# Neural-network predictions for real and hypothetical materials (not simulated directly)

| formula | symmetry | functional | energy spacing of the two uppermost valence bands [eV] |
|---|---|---|---|
| Sr3P6O6N8 | P-3 | ML-r²SCAN | 0.473 |
| K7O2BrCl2 | Imm2 | ML-r2SCAN+rVV10 | 0.005 |
| beta-Rb2C2O4 | - | ML-r²SCAN | 0.001 |
| LiBiGa4S8 | R3m | ML-r²SCAN | 0.504 |